Estimates, from a fitted model

For each compound: ML-estimated band gap [electron volts]; ML-estimated Vickers hardness [GPa]; ML-estimated thermal conductivity [W/(cm K)]
orthorhombic RbLaCdTe3 (Cmcm, orthorhombic): 2.0 1.13 0.0073
V0.03Ge0.97Te: 0.68 1.12 0.0175
La2GeTe5: 0.39 2.14 0.0081
As2Pd0.06Te2.94: 0.64 1.38 0.0102
Hf0.19Ti0.81Se2: 0.09 1.51 0.0264
Bi8Pb5S17: 0.9 0.86 0.0074
KSr2In2IO9: 3.4 4.94 0.0153
BaFe1.7363Co0.0537Se3: 0.23 1.52 0.0128
Sr3Dy2Ga2P4S19: 3.1 2.99 0.0088
Zn0.95Sr0.05O: 3.2 4.85 0.122
tetragonal Tl0.8In0.82Sn0.18Se2 (I4/mcm, tetragonal): 1.7 1.16 0.00427
LiBaIrH6: 3.0 2.24 0.0231
CsAlSe2: 3.7 0.97 0.0104
Cd4Bi2I3: 1.5 0.81 0.00470
Sr5Si2SeO12: 4.7 5.7 0.0143
monoclinic Sb3CI13N2 (P21, monoclinic): 1.9 0.71 0.0057